Na₂Sm₃Ag₃Pd₇ [No. 156]
functional: ML-r2SCAN meta-GGA
reflectance (dip in reflectance): 45.8 %